Estimated by a model fitted to DFT

Within ML-HSE06, Pt in place of one C atom paired with an extra, interstitial C atom in C (space group Fd-3m) is found to have a binding energy associated with Pt_C(0) + C_i(0) → Pt_C–C_i(0) of 4.2 eV. C replacing O neighboring an interstitial vanadium atom in B1 magnesium monoxide was studied in surrogate HSE06 hybrid DFT, where its binding energy of the complex (C_O^{-} + vanadium_i^{+} → (C_O-vanadium_i)^{0}, positive means attraction) equals 2.92 eV. Within ML-estimated HSE06, the first-neighbour pair formed by one H atom in an interstitial position and one Co atom in an interstitial position in wurtzite AlN is found to have a binding energy with the Fermi level at the valence band's top of -1.18 eV. Be on the B site paired with interstitial Fe in BN (space group F-43m) was studied in ML-estimated HSE06, where its complex binding energy, Be_B(-1) + Fe_i(+1) → Be_B–Fe_i(0) equals 1.23 eV. The Mg_Sn-H_i pair in rutile SnO2 was studied in ML-HSE06, where its equilibrium binding energy at mid-gap equals 1.41 eV. Within surrogate HSE06, the 1NN complex of the C_N substitutional defect with Mn occupying one Si site in orthorhombic Si2N2O is found to have a binding energy of the complex formed via C_N(0) + Mn_Si(-1) → C_N–Mn_Si(-1) of 0.42 eV. Within ML-predicted HSE06, Be on Al's site next to Si on O's site in alpha-Al2O3 is found to have a neutral binding energy of 3.38 eV. Ni on Ga's site next to Ti on Ga's site in wurtzite GaN was studied in estimated HSE06, where its binding energy of the 0 complex equals 0.5 eV. As on the O site paired with interstitial F in Hf0.5Zr0.5O2 in hafnia's polar orthorhombic form, with Hf and Zr in alternate (001) planes was studied in estimated HSE06, where its charge-conserving binding energy for As_O(-1) + F_i(-1) → As_O–F_i(-2) equals 0.33 eV. Within estimated HSE06, one C atom in place of a host Ge atom and Sb substituting for Ge side by side in diamond-cubic Ge is found to have a defect-pair binding energy for C_Ge(0) + Sb_Ge(+1) + e⁻ → C_Ge–Sb_Ge(0) of 0.06 eV. The In_Hf-O_Hf complex in m-HfO2 was studied in ML-HSE06, where its energy gain upon In_Hf(-1) + O_Hf(-2) → In_Hf–O_Hf(-3) equals 0.02 eV. The Na_i defect and the Ga_Zr substitutional defect side by side in monoclinic ZrO2 was studied in ML-HSE06, where its charge-conserving binding energy for Ga_Zr(+1) + Na_i(+1) → Ga_Zr–Na_i(+2) equals 0.47 eV. Within estimated HSE06, a complex of N in place of one O atom and a F atom at an interstitial site in wurtzite ZnO is found to have a binding energy (positive if they attract) (N_O(+3) + F_i(+1) → N_O–F_i(+4)) of 2.21 eV. A F atom occupying an O site next to Y on the Al site in rhombohedral LaAlO3 was studied in estimated HSE06, where its binding energy at E_F = the conduction band's bottom equals 0.22 eV. Within ML-HSE06, Cu occupying one La site adjacent to the P-on-O substitution in hexagonal La2O3 (space group P-3m1) is found to have a charge-neutral pair binding energy of 3.94 eV. Substitutional palladium on the silicon sublattice next to a Be_i interstitial in diamond cubic Si was studied in ML-HSE06, where its binding energy of the complex formed via Pd_Si(0) + Be_i(+1) → Pd_Si–Be_i(+1) equals 1.17 eV. The first-neighbour pair formed by substitutional Re on the Mo site and one W atom in place of a host Mo atom in bulk 2H-MoS2 was studied in ML-HSE06, where its complex binding energy with E_F at the conduction band's bottom equals -0.17 eV. A nearest-neighbor pair of a Zn_Ga substitution and silver substituting for gallium in β-Ga2O3 was studied in surrogate HSE06, where its defect-pair binding energy for Ag_Ga(0) + Zn_Ga(0) → Ag_Ga–Zn_Ga(0) equals 0.53 eV. F replacing a C atom next to F at a C site in 4H-SiC (space group P63mc) was studied in ML-estimated HSE06, where its stabilization energy of the pair in F_C(-1) + F_C(0) → F_C–F_C(-1) equals 2.27 eV. One Ni atom in place of a host Ga atom adjacent to one Cu atom in place of a host In atom in CuAu-I ordered InGaAs2 (space group P-4m2) (an ordered alloy) was studied in estimated HSE06, where its binding energy (positive if they attract) (Cu_In(0) + Ni_Ga(-1) + h⁺ → Cu_In–Ni_Ga(0)) equals 0.19 eV. The Al_Zn-In_Zn complex in zinc-blende ZnS (space group F-43m) was studied in ML-predicted HSE06, where its binding energy of the complex formed via Al_Zn(+1) + In_Zn(0) + e⁻ → Al_Zn–In_Zn(0) equals 0.17 eV. The first-neighbour pair formed by one C atom in place of a host N atom and an extra K atom between lattice sites in beta-Si3N4 (space group P63/m) was studied in ML-estimated HSE06, where its pair binding energy at total charge 0 equals 0.93 eV. Within ML-HSE06, substitutional Cd on the In site as a nearest neighbour of the Cu_i defect in bixbyite In2O3 is found to have a binding energy (positive if they attract) (Cd_In(0) + Cu_i(+2) → Cd_In–Cu_i(+2)) of 1.19 eV. Within estimated HSE06, the Mo_Y-P_O complex in cubic Y2O3 (space group Ia-3) is found to have a binding energy for Mo_Y(0) + P_O(-1) → Mo_Y–P_O(-1) of 1.22 eV.